Values estimated by a neural network for possibly hypothetical materials.

Ga₂TaO₈ [Pmm2] | ML-r2SCAN+rVV10 | E_f -1.76 eV/atom
Cd4SeS3 [Pmn21], Se vacancy | ML-hybrid DFT (HSE06) (remark: further charges may be stable) | donor level (+1/0) above Ev 1.28 eV
RaSnO₃ [Pm3̄m], Ra diffusing interstitially, ion charge: 2, path: the easiest | ML-r2SCAN on a learned potential's paths | diffusion energy barrier 0.65 eV
FeCoSi [Pnma] | ML-DFT (r2SCAN) | Drude plasma energy ħΩ_p 4.27 eV
GaNbO4 [C2/m], (001) surface, from the bulk band edges | ML-hybrid DFT (HSE06) | E_vac − E_VBM 8.11 eV
Zr₅AlSi₂N [Cmcm], (1 3 0) surface plane | ML-DFT (r2SCAN) | E_surf 1.82 J m-2
a-Ta₀.₇₅Hf₀.₂₅O₂.₃₇₅ | ML-r2SCAN+rVV10 (remark: a learned potential made the glass) | density (d) 7.98 g/cc
LaPuO₂Cl₂ [P4mm] | ML-r2SCAN+rVV10 | CBM effective mass 5.3 m0
TlMg₈Al₃Te₁₂ [P1] | ML-DFT (r2SCAN) | ε∞ (r2SCAN) 5.82
CrO3 [P63/m], (10-10) surface | ML-r2SCAN+U+rVV10 | E_vac − E_VBM 8.75 eV
Cs2Ti3(SeO4)3(OH)2·2H2O [Cmc21] | ML-hybrid DFT (HSE06) | predicted band gap 4.43 eV
TiAl(101)/ZnTiO₃(101̄4) (ilmenite type) | ML-r2SCAN+rVV10 with HSE06 band edges | n-type barrier height 0.94 eV